Surrogate-model predictions

Y2C (0001) [R-3m]/Zr2Ni (101) [I4/mcm] was studied in ML-predicted r2SCAN+rVV10, where its interface separation energy equals 2.31 J/m2.
Within ML-predicted r2SCAN+rVV10, YCo5 (10-10) [P6/mmm]/SnSe (100) [Pnma] (remark: this method failed a lab check: work of separation) is found to have an interface separation energy of 2.05 J/m2.
Within ML-predicted r2SCAN+rVV10, C2/m NbTe2(10-1) on Fm-3m ZrB12(100) is found to have an interface separation energy of 1.04 J/m2.
As2Te3 (201) [C2/m]/RbTmO2 (10-14) [R-3m] was studied in ML-predicted r2SCAN+rVV10, where its interface separation energy equals 0.37 J/m2.
BaSiO3 (001) [P212121]/AlF3 (0001) [R-3c] was studied in ML-predicted r2SCAN+rVV10, where its interface separation energy equals 0.57 J/m2.
Pt2Ge3 (201) [Pnma]/Cu (111) [Fm-3m] was studied in ML-predicted r2SCAN+rVV10, where its interface separation energy equals 2.63 J/m2.
YP (100) [Fm-3m]/NiSi (001) [Pnma] was studied in ML-predicted r2SCAN+rVV10, where its interface separation energy equals 1.67 J/m2.
the Rh (111)/B-terminated Mo2B (001) (CuAl2 structure) interface was studied in ML-predicted r2SCAN+rVV10 (remark: this method has passed no lab check, and failed one on pairs that react), where its work of interfacial separation per unit area equals 5 J/m2.
Within ML-predicted r2SCAN+rVV10, AgCuS (001) [Cmcm]/Bi2O2Te (101) [I4/mmm] is found to have an interface separation energy of 0.55 J/m2.
Sn (100) [I41/amd]/ZnTe (111)A [F-43m] was studied in ML-predicted r2SCAN+rVV10 (remark: this method failed a lab check: work of separation), where its interface separation energy equals 0.49 J/m2.
Within ML-predicted r2SCAN+rVV10, P4/mmm TiAl(001) on R-3m LiRhO2(10-14) (remark: this method failed a lab check: work of separation) is found to have an interface separation energy of 4.52 J/m2.
Within ML-predicted r2SCAN+rVV10, PrMg2 (111) [Fd-3m]/TiO (20-1) [C2/m] is found to have an interface separation energy of 1.84 J/m2.
Within ML-predicted r2SCAN+rVV10, R-3m KNdTe2(0001) on P63mc ZnS(0001)A is found to have an interface separation energy of 0.37 J/m2.
Within ML-predicted r2SCAN+rVV10, P4/mmm FePt(001) on Pmmn RuB2(110) is found to have an interface separation energy of 4.6 J/m2.
the CuPd (110)/Hf-terminated SrHfO3 (010) (orthorhombic perovskite structure) interface was studied in ML-predicted r2SCAN+rVV10 (remark: this method failed a lab check: a work of adhesion's change between two substrates), where its work of interfacial separation per unit area equals 1.39 J/m2.
Within ML-predicted r2SCAN+rVV10, Be (0001) [P63/mmc]/AlSb (100) [F-43m] (remark: this method failed a lab check: work of separation) is found to have an interface separation energy of 1.2 J/m2.
Within ML-predicted r2SCAN+rVV10, BaTiO3 (010) [Amm2]/Bi2MgO6 (110) [P42/mnm] is found to have an interface separation energy of 1.63 J/m2.
I41/amd Sn(101) on Fm-3m InTe(100) was studied in ML-predicted r2SCAN+rVV10, where its interface separation energy equals 0.76 J/m2.
GdAlO3 (001) [Pnma]/Cu3NbS4 (110) [P-43m] was studied in ML-predicted r2SCAN+rVV10, where its interface separation energy equals 1.28 J/m2.
Rh2P (100) [Fm-3m]/CoSn2 (110) [I4/mcm] was studied in ML-predicted r2SCAN+rVV10, where its interface separation energy equals 3.32 J/m2.
Within ML-predicted r2SCAN+rVV10, Nb2Se (001) [C2/m]/Pd7Se4 (010) [P21212] is found to have an interface separation energy of 1.68 J/m2.
Within ML-predicted r2SCAN+rVV10, P42/nmc HfO2(100) on Fm-3m SrF2(110) is found to have an interface separation energy of 1.17 J/m2.
Within ML-predicted r2SCAN+rVV10, Cmcm SrSn(111) on P63/mmc Mo2GaC(0001) is found to have an interface separation energy of 2.67 J/m2.
Within ML-predicted r2SCAN+rVV10, the Sc (0001)/SrO (110) (rock salt structure) interface (remark: this method failed a lab check: a work of adhesion's change between two substrates) is found to have a work of interfacial separation per unit area of 2.2 J/m2.
WN (0001) [P-6m2]/ZrTe (11-20) [P-6m2] was studied in ML-predicted r2SCAN+rVV10, where its interface separation energy equals 3.13 J/m2.
Zr3AlN (001) [Cmcm]/Pt2B (10-10) [P63/mmc] was studied in ML-predicted r2SCAN+rVV10, where its interface separation energy equals 4.01 J/m2.
Within ML-predicted r2SCAN+rVV10, I4/mcm CuAl2(101) on Cmcm ZrSi2(021) is found to have an interface separation energy of 2.29 J/m2.
PrPt2 (100) [Fd-3m]/Hf5Te4 (100) [I4/m] was studied in ML-predicted r2SCAN+rVV10, where its interface separation energy equals 1.58 J/m2.
Within ML-predicted r2SCAN+rVV10, R-3m RbTbS2(10-14) on P63/mmc SrIn2P2(10-10) is found to have an interface separation energy of 0.62 J/m2.
Within ML-predicted r2SCAN+rVV10, Fe3Al (100) [Fm-3m]/Dy (10-10) [P63/mmc] is found to have an interface separation energy of 3.15 J/m2.
Pt3Ge (101) [I4/mcm]/Sr2TiO4 (001) [I4/mmm] was studied in ML-predicted r2SCAN+rVV10 (remark: this method failed a lab check: work of separation), where its interface separation energy equals 1.21 J/m2.
Within ML-predicted r2SCAN+rVV10, TiB (101) [Pnma]/TiN (100) [Fm-3m] is found to have an interface separation energy of 3.01 J/m2.